{"formula": "alpha-PbO2-type zinc fluoride", "xc": "ML-r²SCAN", "high-frequency dielectric constant": 2.5}
{"formula": "potassium tetrafluoroaluminate", "sg": "Cmcm", "xc": "ML-HSE06", "high-frequency dielectric constant": 1.9}
{"formula": "Sr2Ge3P6", "sg": "C2", "xc": "ML-HSE06", "high-frequency dielectric constant": 9}
{"formula": "PdS2O5", "sg": "C2/c", "xc": "ML-HSE06", "high-frequency dielectric constant": 3.4}
{"formula": "ZnDy2GeO6", "sg": "P21/c", "xc": "ML-HSE06", "high-frequency dielectric constant": 4.0}
{"formula": "manganese aluminum fluoride (MnAlF5)", "sg": "Cmcm", "xc": "ML-HSE06", "high-frequency dielectric constant": 2.1}
{"formula": "La2C3O6", "sg": "C2/m", "xc": "ML-HSE06", "high-frequency dielectric constant": 3.2}
{"formula": "rubidium chromium chloride (RbCrCl3)", "sg": "C2/c", "xc": "ML-HSE06", "high-frequency dielectric constant": 2.9}
{"formula": "Ga6Al2TeSe7", "sg": "P6222", "xc": "ML-r2SCAN and r2SCAN+rVV10", "high-frequency dielectric constant": 7.3}
{"formula": "MgCdS2", "sg": "I-42d", "xc": "ML-r2SCAN and r2SCAN+rVV10", "high-frequency dielectric constant": 4.5}
{"formula": "ZnSnAl2O6", "sg": "R-3", "xc": "ML-r2SCANh", "high-frequency dielectric constant": 3.4}
{"formula": "ScHo2Ba3B3O12", "sg": "R-3", "xc": "ML-r²SCAN", "high-frequency dielectric constant": 3.5}
{"formula": "calcium cadmium oxide (Ca3Cd2O5)", "sg": "I4122", "xc": "ML-r²SCAN", "r2SCAN electronic dielectric constant": 4.1}
{"formula": "zinc aluminum oxide (ZnAl4O7)", "sg": "P2/m", "xc": "ML-r²SCAN", "high-frequency dielectric constant": 2.9}
{"formula": "Ba6Lu2Fe4O15", "sg": "P2/c", "xc": "ML-r2SCAN+U and HSE06", "high-frequency dielectric constant": 3.9}
{"formula": "LiF2O6", "sg": "C2/c", "xc": "ML-HSE06", "high-frequency dielectric constant": 2.7}
{"formula": "lanthanum cobalt molybdenum sulfide (La2CoMoS6)", "sg": "P21/c", "xc": "ML-r2SCAN+U and HSE06", "high-frequency dielectric constant": 11}
{"formula": "lithium gadolinium osmium oxide (LiGd2OsO6)", "sg": "P21/c", "xc": "ML-r²SCAN", "r2SCAN electronic dielectric constant": 5.3}
{"formula": "Cs3V3O12B2", "sg": "P21", "xc": "ML-r2SCANh", "high-frequency dielectric constant": 2.7}
{"formula": "strontium zinc sulfide (SrZn15S16)", "sg": "Pc", "xc": "ML-r²SCAN", "high-frequency dielectric constant": 5.3}
{"formula": "K8Zn3Cu3Cl6F14", "sg": "Cmm2", "xc": "ML-HSE06", "high-frequency dielectric constant": 2.4}
{"formula": "yttrium chromite", "sg": "Pm-3m", "xc": "ML-HSE06", "high-frequency dielectric constant": 5.0}
{"formula": "bismuth silver telluride (BiAgTe2)", "sg": "R-3m", "xc": "ML-r²SCAN", "r2SCAN electronic dielectric constant": 28}
{"formula": "KHf7Zr7AgPb14O44", "sg": "P-1", "xc": "ML-HSE06", "high-frequency dielectric constant": 5.1}
{"formula": "barium lanthanum oxide (BaLa2O4)", "sg": "Cmcm", "xc": "ML-PBE0", "high-frequency dielectric constant": 3.8}
{"formula": "ZnPbO3", "sg": "Imma", "xc": "ML-HSE06", "high-frequency dielectric constant": 5.2}
{"formula": "AsVO5", "sg": "Pnma", "xc": "ML-r2SCAN+U", "high-frequency dielectric constant": 3.8}
{"formula": "UCr2O9", "sg": "P-1", "xc": "ML-HSE06", "high-frequency dielectric constant": 3.5}
{"formula": "Ca2La2MgZr3O12", "sg": "R-3m", "xc": "ML-HSE06", "high-frequency dielectric constant": 4.0}
{"formula": "Ca4GdO10Y3", "sg": "Cm", "xc": "ML-r2SCAN and HSE06", "high-frequency dielectric constant": 3.5}
{"formula": "TiSr8C2O14", "sg": "C2", "xc": "ML-r²SCAN", "high-frequency dielectric constant": 3.3}
{"formula": "HfZr2GeO8", "sg": "I-42m", "xc": "ML-HSE06", "high-frequency dielectric constant": 4.4}